Estimated by a model fitted to DFT

crystal & symmetry & system & theory & binding energy (attraction positive) for Na_i(+1) + O_i(0) → Na_i–O_i(+1) [eV] \\
\hline
wurtzite GaN & P63mc & nearest-neighbor pair of interstitial O and a Na_i interstitial & surrogate HSE06 & 0.51 \\